Output of a DFT surrogate for known or invented materials (not simulated directly)

We ran ML-r2SCAN+rVV10 on tetragonal TeO₂ (100) covered by CsCl-type TmTl (100) (remark: this method failed a lab check) and found that its work of interfacial separation is 5.9 J/m^2.
We ran ML-r2SCAN+rVV10 on hexagonal WC (101̄0) covered by rhombohedral MoB₂ (011̄2), lattice match 2 (remark: this method failed a lab check) and found that its work of interfacial separation is 4.4 J/m^2.
We ran ML-r2SCAN+rVV10 on tetragonal Sr₂ZnN₂ (001) covered by tetragonal CrO₂ (110) (remark: this method failed a lab check) and found that its work of interfacial separation is 1.8 J/m^2.
We ran ML-r2SCAN+rVV10 on orthorhombic Ca₂SiO₄ (010) covered by fcc Pt (111), lattice match 2 (remark: this method failed a lab check) and found that its work of interfacial separation is 1.2 J/m^2.
We ran ML-r2SCAN+rVV10 on tetragonal SnO₂ (100) covered by orthorhombic SiS₂ (100) (remark: this method failed a lab check) and found that its work of interfacial separation is 0.2 J/m^2.
When hexagonal InN (101̄0) covered by β′-TaRu (110) is calculated with ML-r2SCAN+rVV10 (remark: this method failed a lab check), the work of interfacial separation is 3.5 J/m^2.
We ran ML-r2SCAN+rVV10 on M'-GdTaO₄ (010) covered by hexagonal Be (101̄1) (remark: this method failed a lab check) and found that its work of interfacial separation is 0.8 J/m^2.
When tetragonal CuAl₂ (101) covered by bcc Na (111) is calculated with ML-r2SCAN+rVV10 (remark: this method failed a lab check), the work of interfacial separation is 1.2 J/m^2.
We ran ML-r2SCAN+rVV10 on R-3m NiCl2(0001) on Cmcm Ta3N5(001) (remark: this method failed a lab check) and found that its work of interfacial separation is 0.4 J/m^2.
When P21/c Ca3WO6(010) on Fd-3m Ge(100), fit 4 is calculated with ML-r2SCAN+rVV10 (remark: this method failed a lab check), the work of interfacial separation is 1.2 J/m^2.
We ran ML-r2SCAN+rVV10 on Cmc21 WP2(021) on I-42d AgInTe2(001) (remark: this method failed a lab check) and found that its work of interfacial separation is 1.0 J/m^2.
When P21/m HfS3(001) on R-3m Ba2NF(0001) is calculated with ML-r2SCAN+rVV10 (remark: this method failed a lab check), the work of interfacial separation is 0.6 J/m^2.
When Pbcn V2C(110) on P63/mmc SrIn2P2(10-10) is calculated with ML-r2SCAN+rVV10 (remark: this method failed a lab check), the work of interfacial separation is 2.5 J/m^2.
We ran ML-r2SCAN+rVV10 on trigonal SiO₂ (101̄0) covered by L12 ScRh₃ (111), lattice match 2 (remark: this method failed a lab check) and found that its work of interfacial separation is 3.0 J/m^2.
When orthorhombic SrBi₂Ta₂O₉ (100) covered by rhombohedral SrCN₂ (011̄2) is calculated with ML-r2SCAN+rVV10 (remark: this method failed a lab check), the work of interfacial separation is 1.0 J/m^2.
We ran ML-r2SCAN+rVV10 on trigonal Nd₂O₂Se (0001) covered by cubic BaSe (100) (remark: this method failed a lab check) and found that its work of interfacial separation is 0.6 J/m^2.
We ran ML-r2SCAN+rVV10 on R-3m As(0001) on R-3m AgScO2(01-12), fit 2 (remark: this method failed a lab check) and found that its work of interfacial separation is 0.5 J/m^2.
We ran ML-r2SCAN+rVV10 on cubic TiN (100) covered by hexagonal LaSeF (101̄2) (remark: this method failed a lab check) and found that its work of interfacial separation is 0.9 J/m^2.
When trigonal SiO₂ (101̄0) covered by cubic MgSe₂ (110) is calculated with ML-r2SCAN+rVV10 (remark: this method failed a lab check), the work of interfacial separation is 1.8 J/m^2.
When tetragonal LaCuOSe (100) covered by α-Al (100) is calculated with ML-r2SCAN+rVV10 (remark: this method failed a lab check), the work of interfacial separation is 1.1 J/m^2.
When orthorhombic Ba₂ZnSb₂ (010) covered by tetragonal WO₃ (001) is calculated with ML-r2SCAN+rVV10 (remark: this method failed a lab check), the work of interfacial separation is 1.1 J/m^2.
We ran ML-r2SCAN+rVV10 on orthorhombic CoAsS (010) covered by WC-type MoP (101̄1) (remark: this method failed a lab check) and found that its work of interfacial separation is 2.1 J/m^2.
We ran ML-r2SCAN+rVV10 on P6/mmm TaB2(10-11) on I4/mmm La2O2Te(103) (remark: this method failed a lab check) and found that its work of interfacial separation is 1.2 J/m^2.
We ran ML-r2SCAN+rVV10 on pyrite-type RuTe₂ (110) covered by fcc Au (100) (remark: this method failed a lab check) and found that its work of interfacial separation is 1.6 J/m^2.